* rhombohedral Ga2O3 (01-12)/cubic CdTe (110) interface: ML-r²SCAN+rVV10 (remark: this method failed a lab check) interfacial work of separation 0.53 J/m²
* Pt2PdSe6 (No. 12): ML-r²SCAN+rVV10 elastic shear modulus 23.7 GPa
* P-3m1 TiSe2(0001) on Pnma YF3(010): ML-r²SCAN+rVV10 with HSE06 band edges (remark: this method failed a lab check) Φ_Bn 4.88 eV
* K2TiSeTe2 (No. 63): ML-r²SCAN+rVV10 formation energy -1.23 eV atom⁻¹
* Y0.5La0.5InO3/Pb0.5Sr0.5SnO3 heterostructure on NdScO3(001): an ML model of a dielectric-dependent hybrid + SOC (remark: this method failed a lab check) valence band discontinuity ΔE_v (positive if higher in La0.5Y0.5InO3) -0.27 eV
* cubic YPt3 (111)/tetragonal BaTiO3 (110) interface: ML-r²SCAN+rVV10 (remark: this method failed a lab check) interfacial work of separation 1.62 J/m²
* a-ZrO2 with a Mo3Ta overlayer: ML-r2SCAN meta-GGA (remark: a learned potential made the glass) work per unit area to separate the interface without relaxation 3.10 J/m²
* Cs2Ba2SbAsO6 (No. 4): ML-G0W0 with spin-orbit coupling estimated band gap E_g 5.29 eV
* MgInFeS4 (No. 82), absolute temperature 300 K: ML-r2SCAN meta-GGA phonon thermal conductivity of the isotopically pure crystal 6.6 W/m·K
* LiTa4Zn2Pt5Rh3 (No. 160): ML-r2SCAN meta-GGA elastic shear modulus 71 GPa
* Si18H8Cu3N3O3 (No. 15): ML-r²SCAN+rVV10 effective mass of holes 1.06 m_0
* AuGaI3Br (No. 1), (01-1) surface: ML-r²SCAN+rVV10 IP 6.35 eV